Compound  Space group  Case  Functional  Remark  Result
La4 O12 Ti3  P1̄, #2  -  ML-r2SCAN  -  static permittivity 32.6
MnTi4S8  F-43m  -  ML-r²SCAN+rVV10  -  predicted band gap 0.00 eV
ZnGe2F6  Pmn21  -  ML-r²SCAN+rVV10  -  mean electron mass 1.21 electron masses
tetragonal K₂HgO₂ (001)/cubic Si (110) heterojunction, coincidence cell 4  -  -  ML-r²SCAN+rVV10 with HSE06 band edges  -  valence offset (film less substrate) -0.18 eV
In2 Mg3 Pd3 Sr1  P4mm, #99  (112)-oriented surface  ML-r²SCAN+rVV10  -  work function 3.70 eV
CdZnTe₂ (001)/Ti₂Cu₃ interface  -  -  ML-r2SCAN  -  interface energy 0.24 J/m²
La (001) on TiO2-ended cubic perovskite-type SrTiO₃ (001)  -  -  ML-r²SCAN+rVV10 with HSE06 band edges  -  electron barrier -0.12 eV
Si₀.₇₁Sr₀.₂₉O₀.₅₈₈N₀.₇₄₈ glass  -  -  ML-r²SCAN+rVV10  a learned potential made the glass  formation energy -2.02 eV/atom
largely disordered HfPb/amorphous SiO₂ interface  -  -  ML-r2SCAN  a learned potential made the glass; this method failed a lab check  effective work function 3.98 eV
Mg2 Ni1 Zn6  P3̄m1, #164  -  ML-r2SCAN  -  predicted band gap 0.00 eV
N8 Ta1 Ti7  Fm3̄m, #225  neutral tantalum-site vacancy, tantalum chemical potential at its upper limit  ML-r2SCAN  -  defect formation energy 0.99 eV
Mn1 O5 Sc1 Zr1  Cmc2₁, #36  -  ML-HSE06  -  predicted band gap 3.07 eV